Estimated by a model fitted to DFT

[ML-estimated r2SCAN+rVV10] Fm-3m Au(110) on Cmcm NiB(111): work of separation = 2.52 J/m²
[ML-estimated r2SCAN+rVV10] I-42d AgGaSe2(103) on Pm-3m CsBr(110): work of separation = 0.27 J/m²
[ML-estimated r2SCAN+rVV10] Ga (010) bonded to Al-ended V₂AlC (0001) (211 MAX type) (remark: this method has passed no lab check, and failed one on pairs that react): work of separation = 2.07 J/m²
[ML-estimated r2SCAN+rVV10] monoclinic BaBiO₃ (111) grown on tetragonal CuGaSe₂ (101): work of separation = 1.1 J/m²
[ML-estimated r2SCAN+rVV10] Au(001) on MgTiO3(0001) (ilmenite structure) (remark: this method failed a lab check: a work of adhesion's change between two substrates): work of separation = 0.83 J/m²
[ML-estimated r2SCAN+rVV10] P63/mmc InGaO3(10-12) on C2/c Y2GeO5(10-1): work of separation = 1.58 J/m²
[ML-estimated r2SCAN+rVV10] hexagonal SrAg₅ (101̄0) grown on tetragonal YSi₂ (001): work of separation = 1.8 J/m²
[ML-estimated r2SCAN+rVV10] cubic Cu (111) grown on trigonal AgScSe₂ (101̄2) (remark: this method failed a lab check: work of separation): work of separation = 1.4 J/m²
[ML-estimated r2SCAN+rVV10] cubic HoS (100) grown on orthorhombic HfTe₅ (010): work of separation = 0.71 J/m²
[ML-estimated r2SCAN+rVV10] P3121 AlAsO4(10-12) on Fm-3m CaO(100): work of separation = 1.58 J/m²
[ML-estimated r2SCAN+rVV10] TiAl (101) bonded to La-ended La₂SiO₅ (010) (X1 oxyorthosilicate type) (remark: this method failed a lab check: a work of adhesion's change between two substrates): work of separation = 1.46 J/m²
[ML-estimated r2SCAN+rVV10] Na (110) bonded to TiO2-ended BaTiO₃ (001) (cubic perovskite type) (remark: this method failed a lab check: a work of adhesion's change between two substrates): work of separation = 1.54 J/m²
[ML-estimated r2SCAN+rVV10] P4/mbm Nb3B2(100) on P63/mmc Zn(0001): work of separation = 3.02 J/m²
[ML-estimated r2SCAN+rVV10] Ni (001) bonded to InTaO₄ (010) (wolframite type) (remark: this method failed a lab check: a work of adhesion's change between two substrates): work of separation = 1.94 J/m²
[ML-estimated r2SCAN+rVV10] cubic CoAl₂O₄ (100) grown on cubic NdN (100): work of separation = 2.07 J/m²
[ML-estimated r2SCAN+rVV10] orthorhombic YCrO₃ (100) grown on cubic LaAlO₃ (110): work of separation = 3.53 J/m²
[ML-estimated r2SCAN+rVV10] Pm-3m HoHg(111) on P63mc PbI2(0001) [4H polytype] (remark: this method failed a lab check: work of separation): work of separation = 1.39 J/m²
[ML-estimated r2SCAN+rVV10] Pt₃Sn (111) bonded to Al-ended LiAlO₂ (101) (γ-LiAlO2 type) (remark: this method failed a lab check: a work of adhesion's change between two substrates): work of separation = 1.26 J/m²
[ML-estimated r2SCAN+rVV10] hexagonal LiPd (101̄1) grown on hexagonal GaN (101̄0) (remark: this method failed a lab check: work of separation): work of separation = 1.98 J/m²
[ML-estimated r2SCAN+rVV10] hexagonal Ta₃AlC₂ (0001) grown on hexagonal MoTe₂ (0001) (remark: this method failed a lab check: work of separation): work of separation = 1.66 J/m²
[ML-estimated r2SCAN+rVV10] tetragonal BaTe₃ (101) grown on orthorhombic PbBr₂ (001): work of separation = 0.44 J/m²
[ML-estimated r2SCAN+rVV10] Zr (0001) bonded to PbF₂ (111) (fluorite type) (remark: this method failed a lab check: a work of adhesion's change between two substrates): work of separation = 2.27 J/m²
[ML-estimated r2SCAN+rVV10] hexagonal Mg (101̄0) grown on cubic AlAs (111)A (remark: this method failed a lab check: work of separation): work of separation = 1.02 J/m²
[ML-estimated r2SCAN+rVV10] cubic Pt (111) grown on tetragonal Ta₃B₂ (110): work of separation = 6.23 J/m²